Neural-network predictions for materials that may not exist:

ML-r²SCAN predicts that BaMgSn (Pnma) (T = 300 K) has a lattice contribution to thermal conductivity in the isotopically pure limit of 2.2 W/(m K).

ML-r²SCAN gives Na3LuSi6O15 (C2/m) a mean κ_lat at 300 K with no phonon–isotope scattering (r2SCAN phonon BTE) of 1.8 W/(m K).

ML-r²SCAN gives As4K2SiZn3 (Ibam) a mean κ_lat at 300 K with no phonon–isotope scattering (r2SCAN phonon BTE) of 1.4 W/(m K).

ML-r²SCAN gives AlLuS5Sr2 (P1) (T = 300 K) a lattice contribution to thermal conductivity in the isotopically pure limit of 1.5 W/(m K).